Machine-learning estimates

With ML-r²SCAN+rVV10, we obtain for AgAl3As in C2/m an interband ε2 (3 eV) of 18.9.

Calculations on Sr3Ca21Zn4Cu16Ni28 in P4mm with ML-DFT-r2SCAN yield an interband ε2 (3 eV) of 8.6.

With ML-DFT-r2SCAN, we obtain for monoclinic Zr<sub>2</sub>Pt<sub>9</sub>In in No. 6 an interband ε2 (3 eV) of 21.6.

Calculations on monoclinic Ba<sub>4</sub>Sr<sub>6</sub>Zn<sub>4</sub>CuPt<sub>14</sub> in No. 6 with ML-DFT-r2SCAN yield an interband ε2 (3 eV) of 10.6.

Calculations on hexagonal AgNbS<sub>2</sub> in No. 194 with ML-DFT-r2SCAN yield an interband ε2 (3 eV) of 7.78.

Calculations on orthorhombic YGa<sub>2</sub>Sn<sub>2</sub> in No. 63 with ML-DFT-r2SCAN yield an interband ε2 (3 eV) of 14.9.

Calculations on La2Ni4AgSb3 in P-4m2 with ML-DFT-r2SCAN yield an interband ε2 (3 eV) of 9.9.

With ML-DFT-r2SCAN, we obtain for hexagonal Tb<sub>5</sub>Ga<sub>3</sub> in No. 193 an interband ε2 (3 eV) of 8.6.

With ML-DFT-r2SCAN, we obtain for Ir2Fe4In3 in Cmce an interband ε2 (3 eV) of 13.6.

Calculations on monoclinic Nb<sub>4</sub>SbAu<sub>2</sub>SeS<sub>8</sub> in No. 6 with ML-DFT-r2SCAN yield an interband ε2 (3 eV) of 11.4.

With ML-DFT-r2SCAN, we obtain for hexagonal YbIrSn in No. 189 an interband ε2 (3 eV) of 12.4.

Calculations on LaPt2GaSi in P4/nmm with ML-DFT-r2SCAN yield an interband ε2 (3 eV) of 8.7.

Calculations on orthorhombic Th<sub>3</sub>Ga<sub>4</sub> in No. 71 with ML-DFT-r2SCAN yield an interband ε2 (3 eV) of 13.0.

With ML-DFT-r2SCAN, we obtain for monoclinic ScMn<sub>3</sub>Al<sub>2</sub>C<sub>3</sub> in No. 12 an interband ε2 (3 eV) of 14.1.

Calculations on orthorhombic SrAlAg in No. 62 with ML-DFT-r2SCAN yield an interband ε2 (3 eV) of 8.6.

Calculations on tetragonal YMg<sub>6</sub>Zn<sub>2</sub> in No. 123 with ML-DFT-r2SCAN yield an interband ε2 (3 eV) of 6.92.

With ML-DFT-r2SCAN, we obtain for ScLaPd2 in Fm-3m an interband ε2 (3 eV) of 8.2.

Calculations on monoclinic Pd<sub>8</sub>Cu<sub>2</sub>Ga in No. 12 with ML-DFT-r2SCAN yield an interband ε2 (3 eV) of 10.5.

With ML-DFT-r2SCAN, we obtain for tetragonal HfNb<sub>2</sub>In in No. 123 an interband ε2 (3 eV) of 18.2.

With ML-DFT-r2SCAN, we obtain for tetragonal Mn<sub>2</sub>RuRh in No. 123 an interband ε2 (3 eV) of 20.8.

Calculations on orthorhombic Ba<sub>3</sub>ONi<sub>2</sub> in No. 65 with ML-DFT-r2SCAN yield an interband ε2 (3 eV) of 7.43.

Calculations on cubic Ba<sub>2</sub>Li<sub>3</sub>AgB<sub>6</sub>Sb<sub>4</sub> in No. 225 with ML-DFT-r2SCAN yield an interband ε2 (3 eV) of 12.6.

With ML-DFT-r2SCAN, we obtain for tetragonal SrSc<sub>2</sub>In<sub>9</sub> in No. 123 an interband ε2 (3 eV) of 10.1.

With ML-DFT-r2SCAN, we obtain for Pt6GeS2 in P-62m an interband ε2 (3 eV) of 16.6.